* TiC on 4H-SiC(000-1): ML-r2SCAN with HSE06 band edges (remark: this method failed a lab check) n-type Schottky barrier height 0.4 eV